None of the values below was calculated or measured; each is a machine-learned estimate of what the named method would yield. Some random noise has been added.

For one carbon atom in place of a host Si atom where Ni2B meets Si (111) (remark: an idealized interface), surrogate r2SCAN meta-GGA gives the segregation energy (best interface site versus semiconductor bulk, negative values favour pile-up) as -0.35 eV.
The surrogate r2SCAN meta-GGA functional places the interfacial segregation energy (energy at the preferred interface site, taking the semiconductor interior as zero) for the NiSi2/Ge (111) heterointerface hosting aluminum on the Ge sublattice (remark: an idealized interface) at -0.83 eV.
The surrogate r2SCAN meta-GGA prediction for the segregation energy (best interface site versus semiconductor bulk, negative values favour pile-up) of scandium at an interstitial site at the plane of contact between Mo and SiGe (110) (remark: an idealized interface) is about -3.0 eV.
For the Pt/Si (110) interface with interstitial copper (remark: an idealized interface), surrogate r2SCAN meta-GGA gives the segregation energy (negative when the best interface site is more stable than a site inside the semiconductor) as -1.4 eV.
The entry for an interface between Er5Si3 and Ge (100) containing the Au_i defect (remark: an idealized interface) records the surrogate r2SCAN meta-GGA segregation energy (final minus initial energy as the dopant leaves the semiconductor interior for the best interface site) as -3.3 eV.
At the surrogate r2SCAN meta-GGA level, the segregation energy for interstitial fluorine at the interface of Si (110) with an overlayer of Ga (remark: an idealized interface) is -1.7 eV.
Our surrogate r2SCAN meta-GGA estimate of the solute segregation energy (energy with the dopant at its preferred interface site less that with it in the semiconductor) for zirconium at an interstitial site at the interface of Si (100) with an overlayer of GdSi2 (remark: an idealized interface) is about -3.2 eV.
Estimated dopant segregation energy for a single gallium atom replacing Si at the interface of Y on SiGe (100) (remark: an idealized interface) (surrogate r2SCAN meta-GGA): -1.0 eV.
Question: For an extra nickel atom between lattice sites at the SiGe (100) face beneath a layer of a-Si0.6Ca0.4O1.16N0.29 (remark: an idealized interface; a learned potential made the glass), what is the dopant segregation energy in surrogate r2SCAN meta-GGA? Answer: about 0.0 eV.
Q: What is the surrogate r2SCAN meta-GGA dopant segregation energy (best interface site relative to the semiconductor interior, negative if the interface is preferred) for the manganese interstitial at the a-Sn0.6Zn0.4O1.6/Si (100) interface (remark: an idealized interface; a learned potential made the glass)? A: -0.98 eV.
Checked the surrogate r2SCAN meta-GGA dopant segregation energy for interstitial lithium at the boundary between Ge (111) and a film of Pd2Ge (remark: an idealized interface) and got about -1.06 eV.
When germanium at a site normally held by Si at the interface of Si (100) with an overlayer of a-In0.9P0.1O1.6 (remark: an idealized interface; a learned potential made the glass) is treated with surrogate r2SCAN meta-GGA, the segregation energy (final minus initial energy as the dopant leaves the semiconductor interior for the best interface site) is -0.1 eV.
We report the surrogate r2SCAN meta-GGA best-site segregation energy for a substitutional phosphorus atom at the interface that Ge (110) forms with Os (remark: an idealized interface) as -1.8 eV.
As for an interface between TaNi2 and Ge (111) containing an interstitial iron atom (remark: an idealized interface), the best-site segregation energy (interface minus semiconductor interior) with surrogate r2SCAN meta-GGA comes out at -2.18 eV.
The table lists the surrogate r2SCAN meta-GGA segregation energy (minimum dopant energy over interface sites minus its energy within the semiconductor) for arsenic on the Ge sublattice at the Ge (110) face beneath a layer of ScSi (remark: an idealized interface) as -1.77 eV.
The minimum segregation energy (interface minus semiconductor interior, at the most favourable site) for the selenium-on-Si substitution in the interfacial region of Sr5Ge3 (relaxed from COD 8101451)/SiGe (100) (remark: an idealized interface), according to surrogate r2SCAN meta-GGA, is about -1.4 eV.
If you need the segregation energy per atom (most stable interface position minus a position inside the semiconductor) for an interface between ZrVSi and Si (100) containing one copper atom in an interstitial position (remark: an idealized interface), surrogate r2SCAN meta-GGA gives -0.9 eV.
